Learned estimates of DFT results for possibly hypothetical materials (not first-principles results).

DyFeCuP2 in P4/nmm by ML-r2SCAN -> intrinsic resistivity at 300 K 33.3 μΩ·cm
La3Pt20Ge6 in Fm-3m by ML-r2SCAN -> intrinsic resistivity at 300 K 55 μΩ·cm
ZrNi8Te2Pd12 in P4/mmm by ML-PBEsol -> intrinsic resistivity at 300 K 26.9 μΩ·cm
FeCo2Rh2 in P4/m by ML-r2SCAN -> intrinsic resistivity at 300 K 10.4 μΩ·cm
Mn3Te2Sb in P63/mmc by ML-r2SCAN -> intrinsic resistivity at 300 K 59 μΩ·cm
Y12Sn4Se6S7 in C2/m by ML-r2SCAN -> intrinsic resistivity at 300 K 55 μΩ·cm
Mn3TeH4O2 in P1 by ML-r2SCAN -> intrinsic resistivity at 300 K 69 μΩ·cm
Sc4Mn3 in P-62c by ML-r2SCAN -> intrinsic resistivity at 300 K 170 μΩ·cm
LaRhAuGe2 in P4/nmm by ML-r2SCAN -> intrinsic resistivity at 300 K 30.0 μΩ·cm
V2As in P42/mnm by ML-r2SCAN -> intrinsic resistivity at 300 K 83 μΩ·cm
BeGe2TeIrRu2 in P-6m2 by ML-PBEsol with spin–orbit coupling -> intrinsic resistivity at 300 K 24.7 μΩ·cm
La7In5PtRh8 in P21 by ML-PBEsol with spin–orbit coupling -> intrinsic resistivity at 300 K 152 μΩ·cm
Ni3In in I4/mmm by ML-r2SCAN -> intrinsic resistivity at 300 K 9.7 μΩ·cm
ErNiO2 in Amm2 by ML-r2SCAN -> intrinsic resistivity at 300 K 34.8 μΩ·cm
Sc4GaTe3 in Cmmm by ML-PBEsol with spin–orbit coupling -> intrinsic resistivity at 300 K 32.0 μΩ·cm
W2Ti in Pnma by ML-r2SCAN -> intrinsic resistivity at 300 K 20.6 μΩ·cm